a face-centered cubic Pd(111) contact on monoclinic Y2SiO5(20-1) was studied in ML-r²SCAN+rVV10 with HSE06 band edges (remark: this method failed a lab check), where its n-type Schottky barrier equals 3.37 eV.

Within ML-HSE06+D3, Ca4ZnScRuMoO12 (Pmmn) is found to have a ΔE_f of -2.53 eV per atom.

Within ML-DFT-r2SCAN, a neutral O vacancy in Ca5Nb4O15 (P-3c1) (O-rich) is found to have an E_f of 5.98 eV.

LaRu2/c-BN(110) was studied in ML-DFT-r2SCAN, where its specific interface energy γ_i equals 2.86 J/m2.